Machine-learning estimates, not calculations

Task: estimate the surrogate HSE06 result for the W_Hf-Cu_i pair in baddeleyite-type HfO2.
Answer: energy lowering upon pairing, W_Hf(0) + Cu_i(-1) → W_Hf–Cu_i(-1) 0.8 eV

Task: estimate the ML-predicted HSE06 result for a nearest-neighbor pair of a Te_N substitution and boron on the aluminum site in 2H-AlN (remark: shallow levels aren't counted).
Answer: E(+3/+2) − E_VBM 0.58 eV